{"compound": "rhombohedral Ag2 Mg2 Sn2 Sr1", "space_group": "R3̄m", "method": "ML-r²SCAN", "rigidity modulus [GPa]": 28.0}
{"compound": "orthorhombic ordered CdTe₀.₂₅Se₀.₇₅", "space_group": "Pmm2", "system": "lithium incorporated on the cadmium sublattice (Li(Cd))", "method": "an ML model of the study of a defect (r2SCAN+rVV10, against HSE06's band edges, with one trapped carrier's self-interaction removed)", "remark": "further charges may be stable", "E_f(defect) at EF = (EV + EC)/2 for the most favorable chemical potentials [eV]": 0.42}
{"compound": "monoclinic Sc1 Se3 Sr1", "space_group": "C2/m", "method": "ML-r2SCAN+rVV10", "effective mass (holes) [mₑ]": 1.00}
{"compound": "Ca₀.₅Pb₀.₅Zr₀.₂₅Ti₀.₇₅O₃–Y₀.₅Bi₀.₅Ga₀.₇₅Lu₀.₂₅O₃ heterointerface grown on SrHfO₃(001)", "method": "an ML model of a dielectric-dependent hybrid+SOC", "remark": "this method failed a lab check", "conduction band step from Ca₀.₅Pb₀.₅Zr₀.₂₅Ti₀.₇₅O₃ to Y₀.₅Bi₀.₅Ga₀.₇₅Lu₀.₂₅O₃ [eV]": 1.35}
{"compound": "Ba2Pd4Pt5Au5", "space_group": "Pmm2", "method": "ML-r²SCAN", "bulk elastic modulus [GPa]": 135}
{"compound": "rhombohedral Bi2 Ge1 S4", "space_group": "R3̄m", "system": "manganese incorporated on the germanium sublattice (Mn(Ge))", "method": "ML-DD-RSH-CAM", "remark": "further charges may be stable", "E(+1/0) - E_VBM [eV]": 0.39}
{"compound": "monoclinic Fe1 P1 S1", "space_group": "P2₁/c", "system": "nitrogen incorporated on the sulfur sublattice (N(S)), in the growth that favours it most", "method": "ML-r2SCAN with HSE06 band edges", "remark": "further charges may be stable", "formation energy ΔEf with the Fermi level at the center of the bandgap [eV]": 2.77}
{"compound": "LaNbO4", "space_group": "C2/c", "system": "Nb on La's site", "method": "ML-r2SCAN with HSE06 band edges", "remark": "further charges may be stable", "E(0/-1) - E_VBM [eV]": 4.60}
{"compound": "monoclinic Hf1 Mn2 Se4", "space_group": "C2/m", "method": "ML-r²SCAN", "rigidity modulus [GPa]": 27.6}
{"compound": "tetragonal cadmium diarsenide", "space_group": "I4₁22", "system": "oxygen incorporated on the arsenic sublattice (O(As)), in the growth that favours it most", "method": "ML-r2SCAN+rVV10 with HSE06 band edges", "remark": "further charges may be stable", "formation energy ΔEf with the Fermi level at the center of the bandgap [eV]": 1.63}
{"compound": "amorphous Al₂₄.₁Si₁₄.₂O₅₆.₂N₅.₆", "method": "ML-r2SCAN+rVV10", "remark": "a learned potential made the glass", "E_form [eV atom⁻¹]": -2.90}
{"compound": "Na9CoGe6O18", "space_group": "R3c", "method": "ML-r2SCAN+rVV10", "bulk elastic modulus [GPa]": 81}
{"compound": "β-Ga₂O₃–β-Al₀.₇₅In₀.₅Ga₀.₇₅O₃ heterointerface grown on β-Al₀.₅Ga₁.₅O₃(001)", "method": "an ML model of a dielectric-dependent hybrid+SOC", "remark": "this method failed a lab check", "valence band step from β-Al₀.₇₅In₀.₅Ga₀.₇₅O₃ to β-Ga₂O₃ [eV]": -0.18}
{"compound": "orthorhombic Ba1 Ga1 O7 Sc1 Zn3", "space_group": "Cmm2", "method": "ML-r²SCAN", "electron effective mass [mₑ]": 0.38}
{"compound": "HfGa₂/Si(111) interface, with interfacial Er", "method": "ML-r2SCAN with HSE06 band edges", "remark": "this method failed a lab check; 4f levels left out", "n-type SBH [eV]": 0.28}
{"compound": "In₀.₆₂₅Al₀.₁₈₇₅Ga₀.₁₈₇₅As–AlP₀.₄₃₇₅Sb₀.₅₆₂₅ heterointerface grown on GaP(001)", "method": "ML-HSE06+SOC", "remark": "this method failed a lab check", "conduction band step from In₀.₆₂₅Al₀.₁₈₇₅Ga₀.₁₈₇₅As to AlP₀.₄₃₇₅Sb₀.₅₆₂₅ [eV]": -0.07}
{"compound": "fcc silver", "system": "dilute limit of Cu doping", "method": "ML-r²SCAN", "E_sol relative to the pure solute element [eV]": 0.42}
{"compound": "monoclinic Br2 H7 N1 O4 S2", "space_group": "Cc", "method": "ML-r2SCAN+rVV10", "effective mass (holes) [mₑ]": 8.8}
{"compound": "Zn₀.₃₇₅Cd₀.₆₂₅Se–Zn₀.₄₃₇₅Cd₀.₃₁₂₅Mg₀.₂₅S₀.₁₈₇₅Se₀.₈₁₂₅ heterointerface grown on Zn₀.₆₂₅Cd₀.₃₇₅Se(001)", "method": "ML-HSE06+SOC", "remark": "this method failed a lab check", "conduction band step from Zn₀.₃₇₅Cd₀.₆₂₅Se to Zn₀.₄₃₇₅Cd₀.₃₁₂₅Mg₀.₂₅S₀.₁₈₇₅Se₀.₈₁₂₅ [eV]": 0.37}
{"compound": "Co(0001)–1L WSSe (Se side down) interface", "method": "ML-r2SCAN+rVV10 with HSE06 band edges", "remark": "this method failed a lab check", "n-type SBH [eV]": 0.87}
{"compound": "monoclinic Ni1 O6 W2", "space_group": "C2/m", "method": "ML-r2SCAN+U", "bulk elastic modulus [GPa]": 175}
{"compound": "Si0.875Sn0.125/Si0.6875Ge0.3125 on Si0.8125Ge0.1875(001)", "method": "ML-HSE06+SOC", "remark": "this method failed a lab check", "conduction band step from Si₀.₈₇₅Sn₀.₁₂₅ to Si₀.₆₈₇₅Ge₀.₃₁₂₅ [eV]": 0.13}
{"compound": "rhombohedral F15 Li1 Ti1 V2", "space_group": "R3c", "method": "ML-r2SCAN+U and HSE06", "electronic part of the relative permittivity (εel)": 2.37}
{"compound": "RbCd2InSe4", "space_group": "Fd-3m", "method": "ML-r2SCAN+rVV10", "bulk elastic modulus [GPa]": 49.4}